{"formula": "Co(0001) on V2O5(001) (shcherbinaite structure)", "xc": "ML-r2SCAN+rVV10 with HSE06 band edges", "Ec − EF at the interface [eV]": 0.46}